{"formula": "CsZr2Cl7", "sg": "P21/m", "xc": "ML-r2SCAN+rVV10", "CBM effective mass [m_0]": 5.7}
{"formula": "K2MgHfSe4", "sg": "P2/m", "xc": "ML-r2SCAN+rVV10", "CBM effective mass [m_0]": 0.54}
{"formula": "AgAl₄O₇", "sg": "C2/m", "xc": "ML-r²SCAN", "CBM effective mass [m_0]": 4.5}
{"formula": "LaHfO₃Br", "sg": "C2/m", "xc": "ML-r²SCAN", "CBM effective mass [m_0]": 1.49}
{"formula": "NH₄MnI₃", "sg": "P6₃", "xc": "ML-r2SCAN+U+rVV10", "CBM effective mass [m_0]": 1.92}
{"formula": "TaScO₄", "sg": "Pc", "xc": "ML-r²SCAN", "CBM effective mass [m_0]": 2.19}
{"formula": "SrMoSbO₆", "sg": "P-31c", "xc": "ML-r2SCAN+U", "CBM effective mass [m_0]": 6.1}
{"formula": "K2Co(SeO4)2·6H2O", "sg": "P21/c", "xc": "ML-r2SCAN+U", "CBM effective mass [m_0]": 0.63}
{"formula": "BaZnTe2F14", "sg": "C2/c", "xc": "ML-r²SCAN", "CBM effective mass [m_0]": 2.71}
{"formula": "CaMgMo₂N₄", "sg": "P6₃/mmc", "xc": "ML-r²SCAN", "CBM effective mass [m_0]": 0.76}
{"formula": "Ba₂SiO₄", "sg": "C2/c", "xc": "ML-r²SCAN", "CBM effective mass [m_0]": 0.55}
{"formula": "LiLaHf₂N₄", "sg": "Cmcm", "xc": "ML-r²SCAN", "CBM effective mass [m_0]": 0.42}
{"formula": "Li₂SiH₅", "sg": "Immm", "xc": "ML-r2SCAN+U", "CBM effective mass [m_0]": 0.54}
{"formula": "SrLaMnO4", "sg": "Pnma", "xc": "ML-r2SCAN+U", "CBM effective mass [m_0]": 2.17}
{"formula": "Ca₅CdNiSe₇", "sg": "C2", "xc": "ML-r²SCAN", "CBM effective mass [m_0]": 5.0}
{"formula": "K₇Pt₂RhF₂₀", "sg": "C222₁", "xc": "ML-r²SCAN", "CBM effective mass [m_0]": 35}
{"formula": "NaRuH2Cl8", "sg": "C2/m", "xc": "ML-r2SCAN+rVV10", "CBM effective mass [m_0]": 5.1}
{"formula": "C₁₀H₁₂O₁₄Y₂", "sg": "Cmcm", "xc": "ML-r2SCAN+rVV10", "CBM effective mass [m_0]": 4.1}
{"formula": "Bi(CO₃)F", "sg": "P-62m", "xc": "ML-r²SCAN", "CBM effective mass [m_0]": 0.90}
{"formula": "Hg₃As₂I₂", "sg": "P-1", "xc": "ML-r2SCAN+rVV10", "CBM effective mass [m_0]": 0.34}
{"formula": "P₂TeO₆", "sg": "R3", "xc": "ML-r2SCAN+rVV10", "CBM effective mass [m_0]": 2.9}
{"formula": "RbNa₂SmI₆", "sg": "R3", "xc": "ML-r2SCAN+rVV10", "CBM effective mass [m_0]": 5.5}
{"formula": "CaSiSe₃", "sg": "P2/m", "xc": "ML-r2SCAN+rVV10", "CBM effective mass [m_0]": 0.75}
{"formula": "AsS₃", "sg": "Cmcm", "xc": "ML-r2SCAN+rVV10", "CBM effective mass [m_0]": 0.59}
{"formula": "RaOsF₆", "sg": "R-3m", "xc": "ML-r2SCAN+U", "CBM effective mass [m_0]": 27.4}
{"formula": "Na₂VBr₆", "sg": "P4/ncc", "xc": "ML-r2SCAN+U+rVV10", "CBM effective mass [m_0]": 3.1}
{"formula": "CuU₃O₁₀", "sg": "P-1", "xc": "ML-r²SCAN", "CBM effective mass [m_0]": 11.5}
{"formula": "LaNaSe2", "sg": "R-3m", "xc": "ML-r2SCAN+rVV10", "CBM effective mass [m_0]": 0.60}
{"formula": "Rb₂AgH₃", "sg": "Cmce", "xc": "ML-r²SCAN", "CBM effective mass [m_0]": 0.65}
{"formula": "InGaZrCl₆", "sg": "P312", "xc": "ML-r2SCAN+rVV10", "CBM effective mass [m_0]": 4.8}
{"formula": "BaCdSe2", "sg": "Pnma", "xc": "ML-r2SCAN+rVV10", "CBM effective mass [m_0]": 0.274}
{"formula": "Na₂Mo₂O₇", "sg": "I-4m2", "xc": "ML-r²SCAN", "CBM effective mass [m_0]": 2.13}